Crystal, Space group, System, Theory, Remark, Result
CaAl2 on 3C-SiC(001), -, -, ML-DFT (r2SCAN), -, specific interfacial energy 1.8 J/m²
a-Al0.45Mg0.46Si0.04La0.05O1.29, -, -, ML-r2SCAN with HSE06's shift, a learned potential made the glass; this method failed a lab check, predicted E_Tauc 5.5 eV
"amorphous silicon magnesium lanthanum aluminum oxynitride (Mg/(Si+Mg+La+Al) = 0.18, La/(Si+Mg+La+Al) = 0.15, Al/(Si+Mg+La+Al) = 0.04, N/(N+O) = 0.82)", -, -, ML-DFT (r2SCAN), a learned potential made the glass, static dielectric constant ε0 12
Be5Au/ZnO(000-1), -, -, ML-DFT (r2SCAN), -, specific interfacial energy -3.8 J/m²
sodium tantalum oxide NaTaO2, P-6m2, temperature: 300, ML-DFT (r2SCAN), -, r2SCAN-BTE orientationally averaged lattice thermal conductivity at 300 K in the isotopically pure limit 45 W/mK
magnesium mercury zinc sulfide Mg8Hg3ZnS12, P1, (102) surface, ML-DFT (r2SCAN), -, surface energy 0.5 J/m²
a-Ti0.67Ta0.28Lu0.05O2.115, -, -, ML-r2SCAN with HSE06's shift, a learned potential made the glass; this method failed a lab check, predicted E_Tauc 4.2 eV
"Zn0.0625Cd0.4375Mg0.5Se/CdxMg1−xTe (x = 0.375) heterostructure, coherently strained to (001)-oriented CdTe", -, -, ML-HSE06 + spin-orbit coupling, this method failed a lab check, conduction band lineup (second layer measured from the first layer) 0.8 eV
Mn12Al10FeNi, P-43m, (110) surface, ML-RPBE, -, RPBE ΔE_ads(*H) -0.5 eV
Pr6Mg4ZnSi2Ni3O24, P-1, -, ML-DFT (r2SCAN), without LO-TO splitting, maximum zone-center phonon frequency (no LO-TO splitting) 861 1/cm
Li2AsPS6, P4mm, -, ML-hybrid DFT (HSE06), -, high-frequency dielectric constant ε∞ 4.2
lead bismuth oxide PbBi2O5, Amm2, (110) surface, ML-DFT (r2SCAN), -, ionization potential 5.7 eV